At the ML-r2SCAN+rVV10 with HSE06 band edges level, Hf(0001)/SnO2-terminated BaSnO3(001) (cubic perovskite type) shows a barrier height ΦBn of -0.69 eV.